Machine-learning estimates, not calculations

estimated HSE06 predicts that substitutional Ag on the Zr sublattice next to a Ba atom occupying a Zr site in monoclinic ZrO2 has a binding energy (positive if they attract) (Ag_Zr(0) + Ba_Zr(0) → Ag_Zr–Ba_Zr(0)) of 1.37 eV.